These calculated values have been blurred a little, so none is exact.

Approximate r²SCAN E_seg (relative to bulk In0.25Ga0.75As) for Sn in place of Ga or In at the interface of In0.25Ga0.75As on GaAs(001) (0.78×10¹⁴ per cm²): 0.1 eV.
The value we adopt for the approximate r²SCAN metastable charge-state transition level (1+/2+) referenced to the VBM of a complex of a H interstitial defect and P on the C site (H_i–P_C) in 4H-silicon carbide (P63mc) is 1.0 eV.
The approximate r²SCAN E_seg (relative to bulk Si0.5Ge0.5) for Cl as an interstitial at the interface of Si0.5Ge0.5 on Ge(001) (0.78×10¹⁴ per cm²) (remark: the alloy is an ordered stand-in) is about 0.11 eV.
For a system consisting of the Hg0.6875Zn0.3125Se/CdS0.75Te0.25 heterojunction grown on GaSb(001), the approximate HSE06 with spin–orbit coupling CBO (CdS0.75Te0.25 relative to Hg0.6875Zn0.3125Se) is 0.67 eV.
Turning to Al in place of Ge or Si at the interface of Ge on Si0.25Ge0.75(001) (1.59×10¹⁴ per cm²) (remark: the alloy is an ordered stand-in), the approximate HSE partitioning energy (bulk Ge minus bulk Si0.25Ge0.75) amounts to -0.22 eV.
Evaluating the energy change on segregation from the bulk for the boron dopant replacing silicon at site 2 of atomic plane 4 (coordinated by 4 Si) at the interface between silicon and amorphous Ti0.50Si0.50, sample 5 with approximate r2SCAN (VASP, unrelaxed, k points: 4) gives -0.4 eV.
In the approximate r2SCAN+rVV10 with HSE06 band edges description of PtSeTe on SnS (remark: this method failed a lab check: barrier for holes), the VBO (SnS relative to PtSeTe) is about -1.04 eV.
